Estimates for ideal, clean interfaces

Formula & Functional & Remark & Work of separation [J m⁻²] \\
\hline
Ti$_{2}$InN(0001) deposited on VRh$_{3}$(111) & surrogate r2SCAN+rVV10 & - & 5.5 \\
AuSn(10$\bar{1}$0) deposited on TeO$_{3}$(11$\bar{2}$0) & surrogate r2SCAN+rVV10 & this method failed a lab check: work of separation & 2.5 \\
Ni$_{3}$P(110) deposited on tetragonal PbTiO$_{3}$(100) & surrogate r2SCAN+rVV10 & this method failed a lab check: work of separation & 1.2 \\
Y(0001) coating on MgB-terminated MgB$_{2}$(10$\bar{1}$4) & surrogate r2SCAN+rVV10 & this method has passed no lab check, and failed one on pairs that react & 2.9 \\
ThIr$_{5}$(0001) deposited on ZnTiO$_{3}$(0001) & surrogate r2SCAN+rVV10 & this method failed a lab check: work of separation & 2.4 \\
Zr$_{5}$Al$_{3}$C(10$\bar{1}$0) deposited on Cr$_{3}$C$_{2}$(001) & surrogate r2SCAN+rVV10 & - & 4 \\
Bi(0001) coating on AlF$_{3}$(01$\bar{1}$2) & surrogate r2SCAN+rVV10 & this method failed a lab check: a work of adhesion's change between two substrates & 0.2 \\
ThN(111) deposited on MoSe$_{2}$(0001) & surrogate r2SCAN+rVV10 & this method failed a lab check: work of separation & 1.5 \\
Pm-3m LaCd(111) on P3221 SiO2(10-10) & surrogate r2SCAN+rVV10 & this method failed a lab check: work of separation & 3.2 \\
ScPd$_{3}$(110) deposited on Mo$_{3}$Al$_{2}$C(110) & surrogate r2SCAN+rVV10 & - & 4.2 \\
Mo$_{2}$C(101) deposited on Hf$_{2}$S(0001) & surrogate r2SCAN+rVV10 & - & 5 \\
P-4m2 InGaAs2(100) [zincblende (110)] on I-42d CdSiAs2(101) & surrogate r2SCAN+rVV10 & - & 0.7 \\
Ta(100) deposited on YPt$_{3}$(110) & surrogate r2SCAN+rVV10 & - & 5.3 \\
AuZn(110) deposited on Nb$_{3}$B$_{4}$(001) & surrogate r2SCAN+rVV10 & - & 3.3 \\
W(110) coating on ε-TaN-type TaN(10$\bar{1}$1) & surrogate r2SCAN+rVV10 & this method has passed no lab check, and failed one on pairs that react & 4.3 \\
Cmmm Ta5B6(010) on P4/mmm TlAlF4(001) & surrogate r2SCAN+rVV10 & this method failed a lab check: work of separation & 0.4 \\
Ru(0001) on TiO2(001) (brookite structure) & surrogate r2SCAN+rVV10 & this method failed a lab check: a work of adhesion's change between two substrates & 1.5 \\
Nd$_{2}$S$_{3}$(101) deposited on PbF$_{2}$(110) & surrogate r2SCAN+rVV10 & - & 0.8 \\
Fm-3m YSe(100) on Cmc21 Sr2Nb2O7(010) & surrogate r2SCAN+rVV10 & this method failed a lab check: work of separation & 1.3 \\
Sc(0001) on ZnF2(110) (rutile structure) & surrogate r2SCAN+rVV10 & this method failed a lab check: a work of adhesion's change between two substrates & 3 \\
YZn(110) deposited on TaC(100) & surrogate r2SCAN+rVV10 & - & 2.4 \\
Ge(110) deposited on NaHF$_{2}$(01$\bar{1}$2) & surrogate r2SCAN+rVV10 & - & 0.3 \\
SrTl(100) deposited on KMgF$_{3}$(100) & surrogate r2SCAN+rVV10 & this method failed a lab check: work of separation & 1.1 \\
P-6m2 WN(10-10) on Fm-3m K2Te(111) & surrogate r2SCAN+rVV10 & this method failed a lab check: work of separation & 0.4 \\